{"compound": "Y₄C₂Sb", "space_group": "Cmcm, orthorhombic", "method": "ML-r2SCAN+rVV10", "modulus of rigidity [GPa]": 59}
{"compound": "Fe₂Si₄O₁₁", "space_group": "P1, triclinic", "method": "ML-r2SCAN+rVV10", "modulus of rigidity [GPa]": 28.7}
{"compound": "Ba₃Ta₄O₁₂", "space_group": "I4/mmm, tetragonal", "method": "ML-r2SCAN meta-GGA", "modulus of rigidity [GPa]": 110}
{"compound": "K₂NaGaF₆", "space_group": "P1, triclinic", "method": "ML-r2SCAN meta-GGA", "modulus of rigidity [GPa]": 21.5}
{"compound": "Pt2Au2ZrO5", "space_group": "Pmn21", "method": "ML-r2SCAN meta-GGA", "modulus of rigidity [GPa]": 42.6}
{"compound": "TaB2", "space_group": "P63/mmc", "method": "ML-r2SCAN meta-GGA", "modulus of rigidity [GPa]": 218}
{"compound": "Sc4TiSiO4(AsO4)4", "space_group": "P2/m", "method": "ML-r2SCAN meta-GGA", "modulus of rigidity [GPa]": 58}
{"compound": "Sr₂ZrNbO₆", "space_group": "P2₁/c, monoclinic", "method": "ML-r2SCAN meta-GGA", "modulus of rigidity [GPa]": 80}
{"compound": "La₆SiBi₃Te₄", "space_group": "P1, triclinic", "method": "ML-r2SCAN+rVV10", "modulus of rigidity [GPa]": 28.4}
{"compound": "La₂Pd₈Sb", "space_group": "Amm2, orthorhombic", "method": "ML-r2SCAN meta-GGA", "modulus of rigidity [GPa]": 36.6}
{"compound": "Ag5ZnAl", "space_group": "P4/mmm", "method": "ML-r2SCAN meta-GGA", "modulus of rigidity [GPa]": 24.8}
{"compound": "Ca₆Si₂As₄Pd₁₅", "space_group": "P4/mmm, tetragonal", "method": "ML-r2SCAN meta-GGA", "modulus of rigidity [GPa]": 38.2}
{"compound": "Zr₄Al₅SnPd₂Rh", "space_group": "P3m1, trigonal", "method": "ML-r2SCAN meta-GGA", "modulus of rigidity [GPa]": 73}
{"compound": "Ac4SbS2", "space_group": "Cmcm", "method": "ML-r2SCAN meta-GGA", "modulus of rigidity [GPa]": 25.7}
{"compound": "Ta₄Nb₂Cu₉Ru₃", "space_group": "P3̄m1, trigonal", "method": "ML-r2SCAN meta-GGA", "modulus of rigidity [GPa]": 70}
{"compound": "ScZr₂Ru₅Si₂", "space_group": "P4/mbm, tetragonal", "method": "ML-r2SCAN meta-GGA", "modulus of rigidity [GPa]": 104}
{"compound": "Hf₂NbN₃", "space_group": "C2/m, monoclinic", "method": "ML-r2SCAN meta-GGA", "modulus of rigidity [GPa]": 161}
{"compound": "Se6Rh7Ga16", "space_group": "Fm-3m", "method": "ML-r2SCAN meta-GGA", "modulus of rigidity [GPa]": 30.7}
{"compound": "LiZr3N4", "space_group": "Pm-3m", "method": "ML-r2SCAN meta-GGA", "modulus of rigidity [GPa]": 170}
{"compound": "Ta₄Nb₄Au", "space_group": "I4/mmm, tetragonal", "method": "ML-r2SCAN meta-GGA", "modulus of rigidity [GPa]": 61}
{"compound": "Ca₂CuAl", "space_group": "P6₃mc, hexagonal", "method": "ML-r2SCAN+rVV10", "modulus of rigidity [GPa]": 13.3}
{"compound": "La₆Yb₂Bi₂Se₈O₉", "space_group": "P2₁, monoclinic", "method": "ML-r2SCAN meta-GGA", "modulus of rigidity [GPa]": 31.2}
{"compound": "PrTiIn₃IrPd", "space_group": "Pnma, orthorhombic", "method": "ML-r2SCAN+rVV10", "modulus of rigidity [GPa]": 43.3}
{"compound": "RaInGeF", "space_group": "P6̄2m, hexagonal", "method": "ML-r2SCAN+rVV10", "modulus of rigidity [GPa]": 25.4}
{"compound": "C40H16Br2N8O2", "space_group": "C2", "method": "ML-r2SCAN+rVV10", "modulus of rigidity [GPa]": 6.4}
{"compound": "Lu₂Zr₂O₇", "space_group": "Fd3̄m, cubic", "method": "ML-r2SCAN meta-GGA", "modulus of rigidity [GPa]": 98}
{"compound": "Mn₄CoGe", "space_group": "Cmmm, orthorhombic", "method": "ML-r2SCAN meta-GGA", "modulus of rigidity [GPa]": 64}
{"compound": "Gd₃N₂S", "space_group": "C2, monoclinic", "method": "ML-r2SCAN+rVV10", "modulus of rigidity [GPa]": 85}
{"compound": "Ba₃La₂HgSb₄As₄", "space_group": "P1̄, triclinic", "method": "ML-r2SCAN meta-GGA", "modulus of rigidity [GPa]": 22.4}
{"compound": "Si₂CoCa₅", "space_group": "P4/mmm, tetragonal", "method": "ML-r2SCAN meta-GGA", "modulus of rigidity [GPa]": 28.1}
{"compound": "Ba₂ZrIn₃", "space_group": "Cmmm, orthorhombic", "method": "ML-r2SCAN meta-GGA", "modulus of rigidity [GPa]": 18.8}
{"compound": "RbLiAgAs", "space_group": "Cmcm, orthorhombic", "method": "ML-r2SCAN+rVV10", "modulus of rigidity [GPa]": 14.7}